- elpasolite Cs₂F₆NaSm: ML-r2SCAN (remark: 4f levels left out) predicted Eg^dir 7.9 eV
- monoclinic F₆K₃Sc (space group P2₁/c): ML-r2SCAN predicted Eg^dir 7.8 eV
- rhombohedral Cl₈CsGa₂Tl (space group R3̄): ML-r²SCAN+rVV10 predicted Eg^dir 5.0 eV
- orthorhombic Br₁₆I₂₄Sn₅U₁₀ (space group Fdd2): ML-HSE06 predicted Eg^dir 2.0 eV
- orthorhombic CdCrRhS₄ (space group Imma): ML-r2SCAN predicted Eg^dir 1.2 eV
- tetragonal Rb₄TaTe₄ (space group P4₂/nmc): ML-HSE06 predicted Eg^dir 1.1 eV
- orthorhombic O₁₃Tc₂Te₂ (space group Cmc2₁): ML-r²SCAN+U+rVV10 predicted Eg^dir 2.4 eV
- La3Zn2Re3S14 (space group C2): ML-r²SCAN+U predicted Eg^dir 1.3 eV
- cubic BrNa (space group F4̄3m): ML-HSE06 predicted Eg^dir 5.4 eV
- monoclinic Ni₂O₇Sb₂ (space group P2₁/c): ML-HSE06 predicted Eg^dir 2.6 eV
- cubic BaO₆SrTaY (space group F4̄3m): ML-HSE06 predicted Eg^dir 5.0 eV
- tetragonal BrCdK₄O₁₅V₅ (space group P4): ML-r2SCAN predicted Eg^dir 2.4 eV
- tetragonal GeO₄Zn₃ (space group P4/n): ML-r²SCANh predicted Eg^dir 2.9 eV
- monoclinic Ba₃NpO₆ (space group P2₁/c): ML-r²SCAN+U predicted Eg^dir 2.7 eV
- monoclinic Ag₂Gd₂O₃Se₇ (space group C2): ML-r²SCAN+rVV10 predicted Eg^dir 1.0 eV
- C6H18HgFeNi4Sb2Se5 (space group P-1): ML-r²SCAN+rVV10 predicted Eg^dir 0.8 eV
- Li4MnSn2S7 (space group Cc): ML-HSE06 predicted Eg^dir 3.2 eV
- trigonal Mg₄Se₃Te (space group P3m1): ML-HSE06 predicted Eg^dir 2.4 eV
- tetragonal Cu₂InO₇Sr₂Y (space group P4/mmm): ML-r2SCAN predicted Eg^dir 1.0 eV
- orthorhombic CsLiNa₂Se₂ (space group Ibam): ML-HSE06 predicted Eg^dir 3.4 eV
- orthorhombic AgCs₂₈Pb₃₂Pd₃ (space group Pmm2): ML-HSE06 predicted Eg^dir 0.6 eV
- triclinic BeHPO₄·H₂O (space group P1): ML-r²SCAN+rVV10 predicted Eg^dir 6.8 eV
- NaAl5ON5H (space group C2/m): ML-r2SCAN predicted Eg^dir 4.1 eV
- orthorhombic F₈H₆N₂Sc₂ (space group P2₁2₁2₁): ML-r²SCAN+rVV10 predicted Eg^dir 6.2 eV